# Approximate values from a learned model for materials that may not exist

Calculations on NbNi5Zn4 in P4/mmm, No. 123 with ML-r2SCAN meta-GGA yield an rms electron group velocity at EF of 5.27 ×10⁵ m/s.
Calculations on La8Al3Cu4Sn5Ge4 in Immm, No. 71 with ML-r2SCAN meta-GGA yield an rms electron group velocity at EF of 3.29 ×10⁵ m/s.